Rough figures, taken from calculations and perturbed at random

Crystal & Space group & Case & Method & Remark & Result \\
\hline
rock-salt MgO & - & nearest-neighbour pair of the Al_Mg substitutional defect and the N-on-O substitution & approximate HSE06 & - & +1/0 thermodynamic level below the CBM 4.53 eV \\
CoSi2 & - & Ru_Co-V_Co pair, fluorite-type & approximate r2SCAN & - & migration enthalpy (in all three dimensions) 2.77 eV \\
alpha-Al2O3 & R-3c & substitutional Zr on the Al site next to a single Y atom replacing Al & approximate HSE06 & - & neutral complex dissociation energy 0.8 eV \\
alpha-quartz SiO2 & P3221 & nearest-neighbor pair of a magnesium atom occupying a silicon site and aluminum substituting for silicon & approximate HSE06 & the host may rearrange around Al_Si–Mg_Si(+2); the host may rearrange around Al_Si–Mg_Si(+1) & depth of the +2/+1 level below the CBM 7.09 eV \\
rhombohedral LaAlO3 & - & Ca_La-Sr_La pair & approximate HSE06 & - & neutral-state association energy 0.5 eV \\
crystalline InGaZnO4, with Ga and Zn ordered in rows & - & nearest-neighbor pair of the indium vacancy and lithium replacing a zinc atom & approximate HSE06 & Li_Zn–v_In(+1) can rearrange into a lower defect; the host may rearrange around Li_Zn–v_In(+1); a lower state of Li_Zn–v_In(+1) may be missing; Li_Zn–v_In(0) can rearrange into a lower defect; the host may rearrange around Li_Zn–v_In(0); Li_Zn–v_In can rearrange into a lower defect & transition level below conduction band (+1/0) 2.89 eV \\
alpha-GaN & - & C_Ga-P_N pair & approximate HSE06 & C_Ga–P_N(+1) can rearrange into a lower defect; C_Ga–P_N can rearrange into a lower defect & binding energy (positive if they attract) (Fermi level at the conduction band's bottom) 1.23 eV \\
h-BN & P63/mmc & single Si atom replacing B paired with the N vacancy at nearest-neighbour distance & approximate HSE06 & Si_B–v_N(0) has rearranged away from the named sites & neutral-state association energy 3.71 eV \\
Hf0.5Zr0.5O2 in hafnia's polar orthorhombic form, with Hf and Zr in alternate (001) planes & - & H_i defect paired with W occupying one Hf site at nearest-neighbour distance & approximate HSE06 & - & binding energy (positive if they attract) (between neutral defects) 1.44 eV \\
monoclinic HfO2 & P21/c & substitutional S on the O sublattice next to a F atom at an interstitial site & approximate HSE06 & S_O–F_i can rearrange into a lower defect; F_i can rearrange into a lower defect & binding energy (positive if they attract) (S_O(0) + F_i(-1) → S_O–F_i(-1)) 0.37 eV \\
monoclinic ZrO2 & - & one F atom in an interstitial position directly beside Al occupying one Zr site & approximate HSE06 & Al_Zr–F_i(0) can rearrange into a lower defect; Al_Zr–F_i can rearrange into a lower defect; the host may rearrange around F_i(0); F_i can rearrange into a lower defect & neutral binding energy 2.38 eV \\
w-AlN & - & N interstitial beside a H atom at an interstitial site & approximate HSE06 & - & transition level above valence band (0/-2) 4.42 eV \\